Estimates, from a fitted model

For each compound: ML-estimated unit-cell parameter a [nm]; ML-estimated volume per atom [Å³]; ML-estimated Debye temperature [K]; ML-estimated linear thermal expansion coefficient [10⁻⁶ K⁻¹]; ML-estimated ΔH_f [eV/atom]
C2CoCr [P63/mmc, no. 194] 0.3122, 8.71, 687, 8.1, -0.01
F6LaRb3 [Fm-3m, no. 225] 0.870, 22.2, 220, 24.4, -3.50
Cl3MoNd3O6 [P63/m, no. 176] 0.937, 15.52, 339, 12.6, -3.04
Co0.75Ca0.25In2O4 [Fd-3m, no. 227] 0.897, 12.44, 421, 9.1, -1.88
NaO6STa [R3c, no. 161] 0.712, 13.59, 350, 12.2, -2.27
DyGe6La6 [P6/mmm, no. 191] 0.817, 27.1, 261, 12.8, -0.92
Au0.9Co0.1 [Fm-3m, no. 225] 0.805, 16.39, 165, 15.4, 0.06
Sr0.43Gd0.57 [R-3m] 0.681, 42.4, 146, 19.5, -0.03
BaCa4Sb10Sn2 [Im-3, no. 204] 0.971, 30.2, 211, 16.1, -0.67
Fe2Ge2Sr [I4/mmm, no. 139] 0.4111, 18.58, 306, 15.9, -0.34
AlIrPd [F-43m, no. 216] 0.5426, 14.15, 298, 9.8, -0.66
AlPr3Sc2 [P63/mmc, no. 194] 0.5220, 28.1, 213, 11.8, -0.26
C3Ga4 [R3m, no. 160] 0.3458, 12.62, 531, 9.8, 0.15
Fe6Ge4Ni [R-3m, no. 166] 0.5120, 12.56, 368, 15.2, -0.16
CrMgSe3 [P63/mmc, no. 194] 0.5833, 21.2, 258, 10.5, -0.93
Nb3GaSe6 [P63/mcm] 0.934, 21.6, 249, 11.6, -0.93
AlEr4I [F-43m, no. 216] 1.094, 28.1, 198, 14.6, -0.62
RbNi2O2 [I4/mmm] 0.3942, 15.83, 263, 21.9, -1.18
LaInFe2 [Fm-3m] 0.651, 20.6, 236, 12.8, -0.18
Tl3B0.3Bi0.7O3 [P63/m, no. 176] 1.096, 21.2, 130, 21.3, -1.01
Sr0.08Mg2.92Bi2 [P-3m1, no. 164] 0.4653, 28.1, 175, 21.9, -0.36
Ho2NdY3 [P6/mmm, no. 191] 0.3960, 31.9, 193, 10.7, -0.09
Sr3CaPtO6 [R-3c] 0.989, 14.21, 399, 12.2, -2.59
Cd3Pd [P63cm, no. 185] 0.642, 18.88, 210, 20.5, -0.30
KMn1.98Co0.02As2 [I4/mmm] 0.4113, 22.8, 216, 26.1, -0.50
AlRuTa [P-62m] 0.6153, 15.37, 333, 7.6, -0.51
Sc0.96Fe0.04F3 [Pm-3m] 0.5315, 15.98, 473, -1.5, -4.15
Bi4Pt [R-3m, no. 166] 0.719, 29.3, 122, 14.8, -0.15
CCsOV [R-3, no. 148] 0.5139, 20.8, 227, 16.8, -1.18
Na2.94Rb0.06Bi [P63/mmc, no. 194] 0.5464, 31.4, 198, 29.9, -0.46
Mn2PdSn [I-4m2, no. 119] 0.5395, 16.23, 241, 16.8, -0.32
Au4Li15 [I-43d, no. 220] 0.655, 16.15, 226, 31.8, -0.30